Machine-learning estimates, not calculations

Task: estimate the ML-predicted r²SCAN+rVV10 result for a film of orthorhombic Pt3Ge2(101) on trigonal AgScSe2(0001) (remark: this method failed a lab check: work of separation).
Answer: work of separation 1.36 J/m²

Q: What does ML-predicted r²SCAN+rVV10 give for a film of fcc Pd(110) on cubic LiBr(100) (remark: this method failed a lab check: work of separation)?
A: The work of separation is 0.85 J/m².

Q: What does ML-predicted r²SCAN+rVV10 give for a film of tetragonal Pd4S(100) on hexagonal Co(0001)?
A: The work of separation is 3.26 J/m².

Q: What does ML-predicted r²SCAN+rVV10 give for Pm-3m HoTl(100) on P21/c TaON(100) (remark: this method failed a lab check: work of separation)?
A: The work of separation is 3.08 J/m².

Task: estimate the ML-predicted r²SCAN+rVV10 result for a film of c-BN(100) on monoclinic TiS3(001).
Answer: work of separation 0.84 J/m²

Task: estimate the ML-predicted r²SCAN+rVV10 result for a film of bcc Na(100) on hexagonal Mg(10-10).
Answer: work of separation 0.72 J/m²

Task: estimate the ML-predicted r²SCAN+rVV10 result for a film of C15 HfMo2(111) on β′-NbRu(101).
Answer: work of separation 5.13 J/m²

Q: What does ML-predicted r²SCAN+rVV10 give for a film of fcc Pt(100) on antifluorite Mg2Si(111) (remark: this method failed a lab check: work of separation)?
A: The work of separation is 3.51 J/m².